crystal & space group & method & mean electron effective mass [m_e] \\
\hline
Na3VOF5 & I4mm & ML-r2SCAN+U & 20 \\
Sr2CaP2 & Ibam & ML-r2SCAN+rVV10 & 0.5 \\
Cs$_{3}$(SO$_{4}$)F & I4/mcm & ML-DFT (r2SCAN) & 0.5 \\
Rb$_{2}$AuBr$_{5}$ & I4mm & ML-r2SCAN+rVV10 & 1.0 \\
Hf$_{2}$N$_{2}$Se & P-3m1 & ML-r2SCAN+rVV10 & 0.4 \\
Cr$_{11}$H$_{13}$N$_{3}$O$_{9}$Ba & P-1 & ML-r2SCAN+rVV10 & 11 \\
Fr$_{9}$Sr$_{2}$Cd$_{4}$Cl$_{6}$F$_{15}$ & Ima2 & ML-r2SCAN+rVV10 & 0.5 \\
Tl$_{6}$H$_{11}$N$_{2}$O$_{4}$P & C222$_{1}$ & ML-r2SCAN+rVV10 & 0.5 \\